Neural-network predictions for real and hypothetical materials (not first-principles results)

Calculations on the (100) surface of AlTaO4 (C2/m) (from the bulk band edges) with ML-r2SCAN yield an ionization energy of 9.36 eV.
Calculations on the (0 1 1) surface of MgB2C2 (Pmmn) (from the bulk band edges) with ML-HSE06 yield an ionization energy of 4.38 eV.